## a-Sc₀.₇Hf₀.₃O₁.₄₁N₀.₁₆/single-layer MoTe₂
ML-r2SCAN with hybrid band edges results
remark: a learned potential made the glass; this method failed a lab check
electron barrier height: 2.1 eV